Provenance: each value below was estimated by a machine-learned model emulating the named method, and none was calculated or measured. Some random noise has been added.

Method: estimated r2SCAN; property: bulk-to-interface transfer energy (dopant energy at the best interface site minus that in the semiconductor); structure: Be occupying one Si site at the plane of contact between Pt and Si(111) (remark: an idealized interface); value: -2.0 eV.
Result for B on the Si sublattice at the Si(110) face beneath a layer of SrSi (relaxed from COD 1538529) (remark: an idealized interface), estimated r2SCAN level, best-site segregation energy (interface minus semiconductor interior): -0.5 eV.
At the estimated r2SCAN level, the interfacial segregation energy for an extra Li atom between lattice sites at the boundary between Si(001) and a film of amorphous Si0.7Ge0.3O2 (remark: an idealized interface; a learned potential made the glass) is -2.8 eV.
For the segregation energy (best interface site versus semiconductor bulk, negative values favour pile-up) of the N_i defect located at the Si(001)/Na boundary (remark: an idealized interface), estimated r2SCAN yields -1.6 eV.
For a system consisting of an extra Na atom between lattice sites sitting between the Zr3Au film and the Ge(001) surface (remark: an idealized interface), the estimated r2SCAN segregation energy (energy change on moving the dopant from inside the semiconductor to its most stable interface site) is -1.42 eV.
